Estimated by a model fitted to DFT

Q: What does ML-HSE06 give for the first-neighbour pair formed by Ta at a site normally held by Hf and Re on the Hf sublattice in polar orthorhombic HfO2 (remark: shallow levels aren't counted)?
A: The -1/-2 ionization level above the VBM is 4.89 eV.

Task: estimate the ML-HSE06 result for Zr at a site normally held by W next to one Cr atom in an interstitial position in 2H-WSe2 [P63/mmc].
Answer: binding energy (Fermi level at mid-gap) 1.94 eV

Q: What does ML-predicted HSE06 give for interstitial Be and the Fe_i defect side by side in 3C-SiC?
A: The fixed-charge binding energy (q = 0) is 0.79 eV.

Q: What does surrogate HSE06 give for the Al_Si-Zr_Si complex in beta-Si3N4 [P63/m]?
A: The neutral complex dissociation energy is 0.07 eV.

Task: estimate the estimated HSE06 result for a complex of Li substituting for Zr and an O vacancy in baddeleyite (ZrO2).
Answer: binding energy when E_F lies at mid-gap 2.27 eV

Task: estimate the estimated HSE06 result for the +4 state of Mo in interstitial configuration in rutile TiO2.
Answer: activation energy for migration 1.59 eV

Task: estimate the ML-estimated HSE06 result for the 1NN complex of S substituting for O with the H interstitial in HfZrO4 [Pc] (an ordered alloy).
Answer: binding energy (positive if they attract) (S_O(0) + H_i(-1) → S_O–H_i(-1)) 0.44 eV

Task: estimate the ML-r2SCAN result for diffusing Mo interstitials, q = 0 in AlAs (zinc-blende).
Answer: migration energy 1.46 eV